Surrogate-model predictions

[ML-estimated HSE06] wurtzite gallium nitride [No. 186], (Si(Ga) + Y(Ga)) complex: complex binding energy ((Si(Ga)–Y(Ga))⁺ formed from Si(Ga)⁺ + Y(Ga)⁰, energy cost of separating the pair) = 0.14 eV
[surrogate HSE06] monoclinic ZrO2 [P21/c], La on Zr's site next to W on Zr's site: complex binding energy ((La(Zr)–W(Zr))²⁺ formed from La(Zr)⁰ + W(Zr)²⁺, energy cost of separating the pair) = 0.37 eV
[estimated HSE06] rutile titanium dioxide [No. 136], (Nb(Ti) + Cᵢ) complex: complex binding energy (neutral defects, energy cost of separating the pair) = 0.48 eV
[ML-HSE06] sapphire (alumina), (As(O) + Ta(Al)) complex: complex binding energy (neutral defects, energy cost of separating the pair) = 3.65 eV